These calculated values have been blurred a little, so none is exact.

Turning to diffusion of Be-site Ca via Be vacancies in BeO (#186, wurtzite, q=-2), the approximate HSE06 barrier to migration along the (0 0 1) plane amounts to 1.79 eV.
The approximate HSE06 result for the energy barrier for three-dimensional migration of Ar migration by the interstitial mechanism in LiTaO3 (R3c, rhombohedral, charge 0) is about 2.18 eV.
The entry for Cr interstitial migration in GaAs (q=+1, unpaired electrons: 5) records the approximate r²SCAN energy barrier for three-dimensional migration as about 0.83 eV.
In approximate HSE06, the ΔE_m ([0 0 1] direction) associated with K interstitial migration in HfZrO4 (#7, ordered ferroelectric, q=+1) is 1.29 eV.
Approximate r²SCAN predicts the energy barrier for three-dimensional migration for diffusion of B-site Ga via B vacancies in BN (#216, zinc-blende, q=-3) to be about 3.65 eV.
The approximate r²SCAN prediction for the energy barrier for three-dimensional migration of Ni interstitial migration in Si (q=0) is 0.36 eV.
As for diffusion of Zr-site La via Zr vacancies in ZrO2 (#137, tetragonal, q=-5) (remark: r2SCAN's barrier changed by -3.96 eV from the smaller supercell to the larger, so it may not be converged in the cell's size; With this defect the whole of the smaller supercell can distort from the tetragonal structure, and fall in r2SCAN by 1.0 eV; The lowest form's or the saddle's largest moves, in the smaller cell and then in HSE06, add up to over 0.8 Å, so HSE06's value is less sure), the energy barrier for three-dimensional migration with approximate r²SCAN comes out at 3.1 eV.
In this work, the barrier to migration along the (0 0 1) plane for Ar migration by the interstitial mechanism in AlN (P63mc, wurtzite, charge 0) (remark: r2SCAN's barrier changed by +0.46 eV from the smaller supercell to the larger, so it may not be converged in the cell's size) at the approximate HSE06 level is about 1.57 eV.
Entry for In interstitial migration in SiC (#186, 4H, q=+1): approximate r²SCAN barrier to migration along the (0 0 1) plane = 3.1 eV.
